GaIr6Al2 (Fmmm) by ML-r2SCAN meta-GGA => Poisson ratio 0.30